At the ML-DFT-r2SCAN level, ordered YCu2In0.5Ga1.5 [P-4m2, no. 115] shows a Drude plasma energy ħΩ_p of 5.7 eV.

According to ML-DFT-r2SCAN, Ag1 Co1 Fe3 Y4 Zn1 [C2/c, no. 15] has a Drude plasma energy ħΩ_p of 2.0 eV.

At the ML-DFT-r2SCAN level, Ga1 Ni1 Ru1 Ti1 [F-43m, no. 216] shows a Drude plasma energy ħΩ_p of 3.7 eV.

At the ML-DFT-r2SCAN level, Nb1 Ni4 Rh1 [Cmmm, no. 65] shows a Drude plasma energy ħΩ_p of 3.7 eV.

According to ML-DFT-r2SCAN, Au2 Rh1 V2 [Immm, no. 71] has a Drude plasma energy ħΩ_p of 2.9 eV.

At the ML-DFT-r2SCAN level, Ag1 In3 Sn1 Zn5 [P-1, no. 2] shows a Drude plasma energy ħΩ_p of 7.1 eV.

At the ML-r2SCAN+D4, from the Fermi surface level, Be3 Cu2 Ni8 Se7 [P4/nmm, no. 129] shows a directionally averaged Drude plasma energy of 2.5 eV.

According to ML-DFT-r2SCAN, Ga2 Pd1 Sc6 [Immm, no. 71] has a Drude plasma energy ħΩ_p of 1.4 eV.

At the ML-r2SCAN+rVV10 level, Pd3 S4 Si1 Th4 [I4/mmm, no. 139] shows a Drude plasma energy ħΩ_p of 3.1 eV.

At the ML-r2SCAN+rVV10 level, Sc6CuAs2 [P-62m] shows a Drude plasma energy ħΩ_p of 2.2 eV.

At the ML-DFT-r2SCAN level, Cu3 Li2 Si1 [R-3m, no. 166] shows a Drude plasma energy ħΩ_p of 6.0 eV.

According to ML-DFT-r2SCAN, ordered Mg0.8Zn0.2Ir [P4/mmm, no. 123] has a Drude plasma energy ħΩ_p of 7.3 eV.

At the ML-DFT-r2SCAN level, Nd2MgMnCdCoNi3 [F-43m] shows a Drude plasma energy ħΩ_p of 2.9 eV.

At the ML-DFT-r2SCAN level, Zr3CoAl3Si2 [I-42d] shows a Drude plasma energy ħΩ_p of 1.9 eV.

According to ML-DFT-r2SCAN, Bi2 Sc6 V1 [P-62m, no. 189] has a Drude plasma energy ħΩ_p of 1.3 eV.

According to ML-DFT-r2SCAN, Au6 Sn2 Tl1 Y3 [Pmn21, no. 31] has a Drude plasma energy ħΩ_p of 3.2 eV.